Within ML-r2SCAN meta-GGA, Ta2TiZnO8 (P2) is found to have a birefringence of 0.136. Nd4FeOS6 (P63mc) was studied in ML-r2SCAN+rVV10, where its vibrational free energy (50 K) equals 35.0 meV/atom. MgSc3C4 (R-3c) was studied in ML-r2SCAN meta-GGA, where its lowest plasma frequency equals 2.59 eV. As5IrS4 (I4/mmm) was studied in ML-r2SCAN+rVV10, where its hydrostatic bulk modulus equals 53 GPa. Within ML-r2SCAN meta-GGA, MnPd3Ti2 (P4mm) is found to have an interband ε2 (5 eV) of 9.3. PbAlSrS4 (P-1) was studied in ML-r2SCAN+rVV10, where its estimated least direct gap equals 1.67 eV. ordered Sn0.5Ge0.5Ir3S4O4 (P-43m) was studied in ML-r2SCAN meta-GGA, where its largest clamped film e31f equals 0.239 C/m². Mn2SbTeO10 (Cc) was studied in ML-r2SCAN+U+rVV10, where its elastic constant (C12) equals 78 GPa.